Machine-learning estimates, not calculations

tetragonal NbAs(001)/hexagonal Na₃P(0001); estimated r2SCAN+rVV10 (remark: this method failed a lab check: work of separation); work of separation W_sep 1.25 J/m²
Fm-3m Fe3Al(111) on F-43m BeSe(111)A; estimated r2SCAN+rVV10 (remark: this method failed a lab check: work of separation); work of separation W_sep 1.79 J/m²
fcc Au(111)/tetragonal BaTe₃(100); estimated r2SCAN+rVV10 (remark: this method failed a lab check: work of separation); work of separation W_sep 0.89 J/m²
R-3c Ti2O3(0001) on I4/mmm Ca2ZnN2(001); estimated r2SCAN+rVV10 (remark: this method failed a lab check: work of separation); work of separation W_sep 2.19 J/m²
I4/mcm Hf2Si(101) on I4/mmm In(101); estimated r2SCAN+rVV10; work of separation W_sep 2.32 J/m²
tetragonal Pt₃Ge(101)/trigonal PtSe₂(0001); estimated r2SCAN+rVV10; work of separation W_sep 1.16 J/m²
rhombohedral PdCoO₂(0001)/cubic SnF₃(111); estimated r2SCAN+rVV10 (remark: this method failed a lab check: work of separation); work of separation W_sep 1.62 J/m²
hexagonal La₁₀Si₈O₃(101̄0)/D022 NbGa₃(101); estimated r2SCAN+rVV10; work of separation W_sep 2.5 J/m²
orthorhombic TaNi₃(010)/cubic Ca₃SnO(100); estimated r2SCAN+rVV10 (remark: this method failed a lab check: work of separation); work of separation W_sep 1.69 J/m²
bcc V(100)/tetragonal Pb₂ZrTiO₆(110) [perovskite (100)]; estimated r2SCAN+rVV10 (remark: this method failed a lab check: work of separation); work of separation W_sep 3.13 J/m²
hexagonal Hf₂S(101̄0)/cubic LaSn₃(111); estimated r2SCAN+rVV10; work of separation W_sep 2.01 J/m²
rhombohedral HgIn(011̄2)/cubic KBr(100); estimated r2SCAN+rVV10 (remark: this method failed a lab check: work of separation); work of separation W_sep 0.28 J/m²